# Neural-network predictions for known or invented materials (not simulated directly)

Calculations on P2RhSrY (I-4m2, tetragonal) with ML-r2SCAN meta-GGA yield a mean sound speed of 3.00 km/s. With ML-r2SCAN meta-GGA, we obtain for AgCa5LaSrYb (C2/m, monoclinic) a mean sound speed of 1.97 km/s. Calculations on As2Co5Cr2La3Sb9 (I-4m2, tetragonal) with ML-r2SCAN meta-GGA yield a mean sound speed of 2.81 km/s. With ML-r²SCAN+rVV10, we obtain for P2ScSr2 (Ibam, orthorhombic) a mean sound speed of 3.01 km/s. With ML-r2SCAN meta-GGA, we obtain for BIrMgRh2 (P4/mmm, tetragonal) a mean sound speed of 3.68 km/s. Calculations on Sr4Ag3Cu (Pmm2) with ML-r2SCAN meta-GGA yield a mean sound speed of 1.93 km/s. With ML-r2SCAN meta-GGA, we obtain for CuIr2Sc4 (R-3m, rhombohedral) a mean sound speed of 2.56 km/s. With ML-r²SCAN+rVV10, we obtain for PtSbS4 (P-1) a mean sound speed of 1.89 km/s.